Estimates from a network trained on simulations for known or invented materials

a-Hf$_{0.16}$As$_{0.2}$Te$_{0.25}$Se$_{0.39}$ by ML-r²SCAN (remark: a learned potential made the glass) → ε(0) 18